Here we consider AlNaK₂Cl₆, which has an ML-estimated highest phonon frequency of 46 meV.
Summary
MnVNd₂O₆
ML-estimated band gap E_g: 1.09 electronvolts
Assume the ML-estimated bulk modulus of LaAgSe₂ is 54 GPa.
Ag₂F₁₈K₃PdSm₃ / ML-estimated energy of formation / -3.1 eV/at.
The ML-estimated lattice constant of CeTeO [P4/nmm] is 0.4262 nm.
We note that BaSiNi₂H₂O₆ has an ML-estimated static relative permittivity of 8.5.
Near room temperature, the ML-estimated thermal conductivity of TlH₃ (Pnma, No. 62) is 3.01 W/(m K).
Moreover, NaBaGeF₇ has an ML-estimated bulk modulus K of 29.7 GPa.